Estimates from a network trained on simulations for possibly hypothetical materials (not simulated directly)

We ran ML-r2SCAN on GeAlN₂ in P6̄m2 and found that its predicted VBM–CBM gap is 0.73 eV.
When WN/Cd₂SeTe (110) is calculated with ML-r2SCAN with HSE06 band edges (remark: this method failed a lab check), the n-type Schottky barrier height is -0.17 eV.
When a (211)-oriented surface of CuAlSn₂O₆ in P4₂/mnm is calculated with ML-r2SCAN, the surface formation energy is 1.08 J/m^2.
We ran ML-r2SCAN on a learned potential's paths on Be migration by the vacancy mechanism in TiOs2Be in Fm-3m (path: the easiest) and found that its barrier height for migration is 2.03 eV.
When the (101) surface of Cr3Zn4 in Immm is calculated with an ML model of the study of adsorption in HSE06+D4 (starting from r2SCAN's structures), the adsorption energy E_ads of CO calculated using HSE06 with the D4 dispersion correction is -1.69 eV.
We ran ML-HSE06 on the (111) surface of BiNbO4 in C2 (from the bulk band edges) and found that its VBM depth below vacuum is 7.72 eV.
When a stack of two MnS₂ monolayers is calculated with ML-r2SCAN+rVV10 (remark: this method failed a lab check), the separation energy per unit area is 0.301 J/m^2.
When hexagonal NdGa₂ (101̄1) deposited on tetragonal Ba₄As₂O (001) is calculated with ML-r2SCAN+rVV10 with HSE06 band edges (remark: this method failed a lab check; 4f levels left out), the n-type Schottky barrier height is 0.14 eV.
When Ag₃Zn in Imm2 is calculated with ML-r2SCAN, the predicted VBM–CBM gap is 0.00 eV.
When a stack of two ThLaTe₆ monolayers is calculated with ML-r2SCAN+rVV10 (remark: this method failed a lab check), the separation energy per unit area is 0.364 J/m^2.
We ran ML-r2SCAN on a (100)-oriented surface of Mg₂ZnSeS₂ in Cmc2₁ and found that its VBM depth below vacuum is 6.71 eV.
We ran ML-r2SCAN with HSE06 band edges on AuSb₂/GaAs (100) (remark: this method failed a lab check) and found that its n-type Schottky barrier height is 0.77 eV.
We ran ML-r2SCAN on amorphous tantalum-gallium-germanium-selenium (14 at.% Ta, 9 at.% Ga, 9 at.% Ge and 68 at.% Se) (remark: a learned potential made the glass) and found that its ε(0) is 12.1.
We ran ML-r2SCAN on Ni₃Zr/amorphous HfSiO₄ (remark: a learned potential made the glass) and found that its unrelaxed work of adhesion is 1.72 J/m^2.
When AlZnCdAgTe₂S₂ in Fdd2 is calculated with ML-r2SCAN, the directionally averaged lattice thermal conductivity κl at room temperature for a monoisotopic composition (Peierls–Boltzmann equation, r2SCAN) is 1.46 W/(m K).
When Y₅AlSi₂O₁₃ in Pm is calculated with ML-r2SCAN, the directionally averaged lattice thermal conductivity κl at room temperature for a monoisotopic composition (Peierls–Boltzmann equation, r2SCAN) is 2.23 W/(m K).
When a SiGe channel with an amorphous Y₀.₇Al₀.₃O₁.₅ dielectric is calculated with ML-r2SCAN with hybrid band edges (remark: a learned potential made the glass; this method failed a lab check), the conduction-band edge of Y₀.₇Al₀.₃O₁.₅ above that of SiGe is 2.18 eV.
When a (010)-oriented surface of Cs₆Cd₆Te₁₁ in Pbam is calculated with ML-r2SCAN, the surface formation energy is 0.20 J/m^2.
We ran an ML model of a learned potential on amorphous Ga38S31Y31 oxide and found that its specific mass is 4.03 g/cm^3.
We ran ML-PBEsol on a (0001)-oriented surface of RbHfTi₂C₄ in P3̄m1 and found that its surface formation energy is 0.25 J/m^2.
When Be on B's site in Sr3(BO3)P in P63/mmc (in the growth that favours it most) is calculated with ML-r2SCAN with HSE06 band edges (remark: further charges may be stable), the ΔHf (EF = E_VBM + Eg/2) is 0.43 eV.
When Mo6La2O in Fm-3m is calculated with ML-r2SCAN, the predicted VBM–CBM gap is 0.00 eV.
We ran ML-r2SCAN+rVV10 on Co3Se2S2 in C2/m and found that its bulk modulus is 94 GPa.
We ran ML-HSE06 on MoSb₂O₆ in P1̄ and found that its clamped-ion dielectric permittivity ε(∞) is 5.21.